# Learned estimates of DFT results for materials that may not exist (not calculations)

[ML-r2SCAN+rVV10 with HSE06 band edges] Bi4Se3(0001) on top of BiAlO3(11-20) (remark: this method failed a lab check): electron injection barrier = 0.98 eV
[ML-HSE06 + SOC] GaAs/Al0.8125Ga0.1875P0.875Sb0.125 heterojunction (substrate: GaAs(001)) (remark: this method failed a lab check): conduction band discontinuity ΔEc (positive if higher in Al0.8125Ga0.1875P0.875Sb0.125) = -0.18 eV
[ML-DFT (r2SCAN)] ZnMg2As2 (space group P3m1): modulus of rigidity = 30.1 GPa
[ML-DFT (r2SCAN)] B16BiAs8P7 (space group I-4): incompressibility = 149 GPa
[ML-r2SCAN with hybrid band edges] Zr0.7Ca0.3O1.7 in contact with Si (remark: a learned potential made the glass; this method failed a lab check): conduction-band offset ΔEc (barrier for electrons) = 1.43 eV
[ML-r2SCAN with HSE06 band edges] AlSr2BaO4F (space group I4/mcm), vacancy on the O sublattice, growth conditions most conducive to defect formation (remark: further charges may be stable): energy of defect formation with the Fermi level at the gap centre = 0.64 eV
[ML-r2SCAN+U+rVV10 and HSE06] MnFr4Cl6 (space group I4/mmm): optical dielectric constant = 2.69
[ML-r2SCAN+rVV10] Zn(0001) on HfO2(101) (tetragonal zirconia structure) (remark: this method failed a lab check): interfacial cleavage energy = 0.57 J/m²
[ML-DFT (r2SCAN)] V5As (space group C2/m), (11-1) slab: surface formation energy = 2.28 J/m²
[ML-DFT (r2SCAN)] BaSrAl4O8 (space group P21), Sr and Al on each other's sites, charge: 0: E_f (close antisite pair) = 3.96 eV
[ML-r2SCAN+rVV10 with HSE06 band edges] 1L ZrSe3 in contact with Ca2N (remark: this method failed a lab check): electron injection barrier = 0.23 eV
[ML-DFT (r2SCAN)] Y3O4I (space group Cmcm), temperature: 300: κL (avg., isotopically pure, 300 K, r2SCAN-BTE) = 5.7 W/(m K)
[ML-DFT (r2SCAN)] NpYLi2O6 (space group Ima2), at a temperature of 300 K: isotope-pure lattice thermal conductivity (LTC) = 3.5 W/(m K)
[ML-r2SCAN+rVV10] amorphous Al43Se42Te15 (remark: a learned potential made the glass): mass density (ρ) = 4.05 g/cm3
[ML-r2SCAN+rVV10] Sc3AsSeS (space group P3m1), Se_Sc + Sc_Se antisite pair, charge: 0: E_f (close antisite pair) = 7.56 eV
[ML-hybrid DFT (HSE06)] amorphous Se51Sr37Ti12 oxide (remark: a learned potential made the glass): estimated Eg (with band tails) = 4.35 eV